Estimated by a model fitted to DFT

monoclinic HfO2 (P21/c), Ba on Hf's site next to interstitial Na
functional: ML-estimated DFT-HSE06
pair binding energy (neutral pair from neutral constituents, energy released on pairing): 4.42 eV

4H-carborundum (P63mc), defect pair of an As-on-Si substitution and a Co interstitial defect
functional: estimated DFT-HSE06
pair binding energy ((As_Si-Co_i)⁺² from As_Si⁺¹ + Co_i⁺¹, energy released on pairing): -0.56 eV

Si (elemental silicon), defect pair of a Sc substitutional and interstitial Si
functional: ML-predicted DFT-HSE06
pair binding energy ((Sc_Si-Si_i)⁺¹ from Sc_Si⁻¹ + Si_i⁺², energy released on pairing): 1.98 eV

tetragonal zirconium(IV) oxide, Ge diffusing interstitially, q=+4
functional: surrogate DFT-HSE06
migration barrier: 2.53 eV

α-aluminum(III) oxide (R-3c), defect pair of an As-on-O substitution and a C-on-Al substitution
functional: ML-predicted DFT-HSE06
pair binding energy (neutral pair from neutral constituents, energy released on pairing): 4.85 eV

GaN (gallium mononitride), defect pair of a Fe-on-Ga substitution and an Y-on-Ga substitution
functional: estimated DFT-HSE06
remark: shallow levels aren't counted
(0/-1) charge transition level above the VBM: 2.7 eV

β-gallium sesquioxide, defect pair of a Se-on-O substitution and interstitial O
functional: estimated DFT-HSE06
pair binding energy (Fermi level at the conduction band minimum, energy released on pairing): 0.43 eV

monoclinic HfZrO4 (hafnium zirconate) (Pc), defect pair of a Mg-on-Hf substitution and a Zr-site vacancy, ordered alloy phase
functional: surrogate DFT-HSE06
pair binding energy (Fermi level in the middle of the gap, energy released on pairing): -0.91 eV